Machine-learning estimates, not calculations

| crystal | case | theory | binding energy (positive if they attract) (F_Te(-1) + S_Te(0) → F_Te–S_Te(-1)) [eV] |
|---|---|---|---|
| sphalerite-type CdTe | nearest-neighbor pair of S replacing a Te atom and F at a Te site | ML-HSE06 | 0.21 |